Estimates for ideal, clean interfaces

ML-predicted r2SCAN+rVV10 predicts that Fm-3m Pd(110) on Fm-3m CoSi2(110) has an interface separation energy of 4.3 J/m^2.
ML-predicted r2SCAN+rVV10 predicts that I4/mmm La2BiO2(103) on Im-3m W(100) has an interface separation energy of 2.22 J/m^2.
ML-predicted r2SCAN+rVV10 predicts that Im-3m Nb(110) on Fd-3m NdPt2(110) has an interface separation energy of 3.85 J/m^2.
ML-predicted r2SCAN+rVV10 predicts that a film of TiRu(100) on Fe(110) has an interface separation energy of 4.48 J/m^2.
ML-predicted r2SCAN+rVV10 gives a film of Ir(110) on LaCuO3(01-12) an interface separation energy of 4.19 J/m^2.
ML-predicted r2SCAN+rVV10 gives a film of Ta(110) on HgIn(10-14) an interface separation energy of 2.64 J/m^2.
ML-predicted r2SCAN+rVV10 predicts that Pnma PtSi(100) on Pmmn RuB2(001) has an interface separation energy of 3.63 J/m^2.
ML-predicted r2SCAN+rVV10 gives a film of Hf(10-10) on MgWO4(010) (remark: this method failed a lab check: work of separation) an interface separation energy of 2.25 J/m^2.
ML-predicted r2SCAN+rVV10 gives a film of Nb(100) on SrAgP(10-12) (remark: this method failed a lab check: work of separation) an interface separation energy of 2.29 J/m^2.
ML-predicted r2SCAN+rVV10 predicts that a film of Al(100) on YMg(110) has an interface separation energy of 2.27 J/m^2.
ML-predicted r2SCAN+rVV10 predicts that a film of Zr(0001) on HfIr3(111) has an interface separation energy of 5.28 J/m^2.
ML-predicted r2SCAN+rVV10 gives a film of ZrGe2(001) on CoSi2(111) an interface separation energy of 2.27 J/m^2.
ML-predicted r2SCAN+rVV10 predicts that a film of CuSe2(010) on Si2N2O(110) (remark: this method failed a lab check: work of separation) has an interface separation energy of 0.78 J/m^2.
ML-predicted r2SCAN+rVV10 gives a film of Li(111) on Na(100) an interface separation energy of 0.64 J/m^2.
ML-predicted r2SCAN+rVV10 gives a film of LaZn5(11-21) on MgPd(110) an interface separation energy of 2.2 J/m^2.
ML-predicted r2SCAN+rVV10 gives a film of SrHg(110) on Ti5Al2C3(0001) an interface separation energy of 2.14 J/m^2.